Machine-learning estimates, not calculations

formula; theory; remark; work of separation W_sep [J/m2]
ZrRh3(100)/SrF2(110) interface; ML-predicted r2SCAN+rVV10; this method failed a lab check: work of separation; 1.1
SrP(10-10)/NaLuS2(10-14) interface; ML-predicted r2SCAN+rVV10; -; 1.1
I4/mmm TiAl3(101) on P63/mmc C(0001); ML-predicted r2SCAN+rVV10; -; 0.5
Sr(0001)/WS2(0001) interface; ML-predicted r2SCAN+rVV10; this method failed a lab check: work of separation; 1.1
BaMoO3(100)/NiAl(110) interface; ML-predicted r2SCAN+rVV10; -; 2
Fd-3m YNi2(110) on P-3m1 La2O2Se(0001); ML-predicted r2SCAN+rVV10; this method failed a lab check: work of separation; 1.8
AuSn(10-11)/TiAl(110) interface; ML-predicted r2SCAN+rVV10; -; 2.5
CuCl(100)/SrH2(100) interface; ML-predicted r2SCAN+rVV10; -; 1.1
NbO(100)/Cu3Al(001) interface; ML-predicted r2SCAN+rVV10; -; 3.2
Ti2O(0001)/LiNbO3(11-20) interface; ML-predicted r2SCAN+rVV10; this method failed a lab check: work of separation; 3.9
Pa(110)/Ti5Si4(001) interface; ML-predicted r2SCAN+rVV10; -; 3.5
AuZn(110)/LiGa(110) interface; ML-predicted r2SCAN+rVV10; -; 1.9